To the reader: each result here is what a machine-learned model estimates the named functional would give, not a calculation or measurement. Some random noise has been added.

Going by estimated HSE06, the neutral complex binding energy for the nearest-neighbour configuration of substitutional Cu on the Si site and Sc on the Si sublattice in Si (Fd-3m) should be 1.8 eV.
The pair binding strength (energy by which the neutral pair lies below its separate neutral constituents) for a defect pair in germanium with substitutional Au next to substitutional Pd, according to estimated HSE06, is 0.02 eV.
Estimated HSE06 predicts the pair binding energy for Sr at a site normally held by Ge and Se at a site normally held by Ge on neighbouring sites in Ge (remark: all defects neutral) to be 2.55 eV.
Checked the estimated HSE06 neutral complex binding energy for a defect pair in Ge with the Co interstitial next to one Mg atom in place of a host Ge atom and got 1.5 eV.
With exchange and correlation described by estimated HSE06, the binding energy (neutral pair relative to its separate neutral parts, positive if bound) for the nearest-neighbour configuration of substitutional Zn on the Ge site and substitutional Mg on the Si site in SiGe is about 1.1 eV.
In the case of a single Mn interstitial trapped by the vacancy-dopant cluster P2V in Ge (remark: all defects neutral), the binding energy of the added interstitial from estimated HSE06 is about 3.9 eV.
In the case of the Mo interstitial bound to a dopant-vacancy complex of composition NV in germanium, the trap binding energy (last interstitial only, all species neutral, positive if trapped) from estimated HSE06 is 4.8 eV.
The estimated HSE06 prediction for the association energy (energy released on pairing, with all species neutral) of the first-neighbour pair formed by Pd at an interstitial site and an extra W atom between lattice sites in SiGe is 0.5 eV.
For the neutral-interstitial binding energy for the complex formed when an extra Au atom between lattice sites joins a vacancy decorated with three Te on adjacent substitutional sites in Si, the estimated HSE06 value is about 2.33 eV.
Evaluating the defect binding energy (pair and separate parts all uncharged, positive means bound) for the nearest-neighbour pair of Ta occupying one Ge site and the H-on-Si substitution in SiGe, ordered as zinc blende (the real alloy is random) with estimated HSE06 gives 2.5 eV.
Based on estimated HSE06, the neutral complex binding energy for interstitial Au directly beside the Mg_Si substitutional defect in SiGe, ordered as zinc blende (the real alloy is random) is estimated at 1.7 eV.
With estimated HSE06, the binding energy of the added interstitial for the Ta_i defect added to a complex of one vacancy and two Bi on adjoining lattice sites in Si (remark: all defects neutral) is 2.4 eV.
At the estimated HSE06 level, the incremental interstitial binding energy for an interstitial Mo atom attached to a monovacancy with two Sn substituted in its first shell in germanium (remark: all defects neutral) is 2.08 eV.
Estimated neutral-state binding energy for a single Ta interstitial with an interstitial Cr atom as its nearest neighbour in germanium (estimated HSE06): 2.0 eV.
